Approximate values from a learned model for real and hypothetical materials (not first-principles results).

Calculations on the CaHfO3/BaTi0.5Zr0.5O3 heterojunction, coherently strained to (001)-oriented CaTiO3 with an ML model of a dielectric-dependent hybrid with spin–orbit coupling (remark: this method failed a lab check) yield a hole barrier from the first layer into the second of -0.24 eV.

Calculations on the BiSc0.5Al0.5O3/LaSc0.75Al0.25O3 heterojunction, coherently strained to (001)-oriented AgNbO3 with an ML model of a dielectric-dependent hybrid with spin–orbit coupling (remark: this method failed a lab check) yield a hole barrier from the first layer into the second of 0.77 eV.

With an ML model of a dielectric-dependent hybrid with spin–orbit coupling, we obtain for the KNbO3/PbHf0.25Zr0.75O3 heterojunction, coherently strained to (001)-oriented SrSnO3 (remark: this method failed a lab check) a hole barrier from the first layer into the second of -0.67 eV.

With an ML model of a dielectric-dependent hybrid with spin–orbit coupling, we obtain for β-In0.5Ga1.5O3/β-Ga2O3 on β-Al0.25In0.25Ga1.5O3(010) (remark: this method failed a lab check) a hole barrier from the first layer into the second of 0.02 eV.

Calculations on the KNb0.75Ta0.25O3/CaHfO3 heterojunction, coherently strained to (001)-oriented KTa0.25Nb0.75O3 with an ML model of a dielectric-dependent hybrid with spin–orbit coupling (remark: this method failed a lab check) yield a hole barrier from the first layer into the second of 0.38 eV.

With an ML model of a dielectric-dependent hybrid with spin–orbit coupling, we obtain for the Ba0.5Sr0.5Sn0.25Ge0.75O3/K0.5Na0.5Ta0.25Nb0.75O3 heterojunction, coherently strained to (001)-oriented KNbO3 (remark: this method failed a lab check) a hole barrier from the first layer into the second of 0.17 eV.

With an ML model of a dielectric-dependent hybrid with spin–orbit coupling, we obtain for the Sr0.5Pb0.5Hf0.5Sn0.5O3/KNb0.25Ta0.75O3 heterojunction, coherently strained to (001)-oriented PrScO3 (remark: this method failed a lab check) a hole barrier from the first layer into the second of 0.67 eV.

With an ML model of a dielectric-dependent hybrid with spin–orbit coupling, we obtain for the PbTiO3/Ba0.5Pb0.5Zr0.75Ge0.25O3 heterojunction, coherently strained to (001)-oriented KTaO3 (remark: this method failed a lab check) a hole barrier from the first layer into the second of 0.41 eV.

With an ML model of a dielectric-dependent hybrid with spin–orbit coupling, we obtain for Sr0.5Pb0.5SnO3/Ba0.5Ca0.5ZrO3 on BaSnO3(001) (remark: this method failed a lab check) a hole barrier from the first layer into the second of 0.82 eV.

Calculations on the SrGeO3/SrTiO3 heterojunction, coherently strained to (001)-oriented PrScO3 with an ML model of a dielectric-dependent hybrid with spin–orbit coupling (remark: this method failed a lab check) yield a hole barrier from the first layer into the second of -0.07 eV.

Calculations on the Ca0.5Pb0.5Hf0.25Sn0.75O3/Sr0.5Pb0.5Sn0.5Ti0.5O3 heterojunction, coherently strained to (001)-oriented KNbO3 with an ML model of a dielectric-dependent hybrid with spin–orbit coupling (remark: this method failed a lab check) yield a hole barrier from the first layer into the second of -0.01 eV.

Calculations on the Ba0.5Sr0.5Sn0.25Ge0.75O3/KNbO3 heterojunction, coherently strained to (001)-oriented LaGa0.5Sc0.5O3 with an ML model of a dielectric-dependent hybrid with spin–orbit coupling (remark: this method failed a lab check) yield a hole barrier from the first layer into the second of 0.14 eV.

With an ML model of a dielectric-dependent hybrid with spin–orbit coupling, we obtain for the β-AlGa0.75In0.25O3/β-Al1.5In0.25Ga0.25O3 heterojunction, coherently strained to (001)-oriented β-Ga2O3 (remark: this method failed a lab check) a hole barrier from the first layer into the second of 0.16 eV.

Calculations on the Sr0.5Ba0.5HfO3/BaTi0.75Sn0.25O3 heterojunction, coherently strained to (001)-oriented PbSnO3 with an ML model of a dielectric-dependent hybrid with spin–orbit coupling (remark: this method failed a lab check) yield a hole barrier from the first layer into the second of -0.53 eV.

With an ML model of a dielectric-dependent hybrid with spin–orbit coupling, we obtain for the PbHfO3/LaY0.25Sc0.75O3 heterojunction, coherently strained to (001)-oriented PbTiO3 (remark: this method failed a lab check) a hole barrier from the first layer into the second of 0.72 eV.

Calculations on the Y0.5La0.5ScO3/BiScO3 heterojunction, coherently strained to (001)-oriented KTaO3 with an ML model of a dielectric-dependent hybrid with spin–orbit coupling (remark: this method failed a lab check) yield a hole barrier from the first layer into the second of -0.95 eV.